Machine-learning estimates, not calculations

Calculations on the complex formed by interstitial Cu and a Ti vacancy in antiferrodistortive strontium titanate with ML-HSE06 yield a complex binding energy (energy cost of separating the pair) for neutral pair from neutral constituents of 2.99 eV.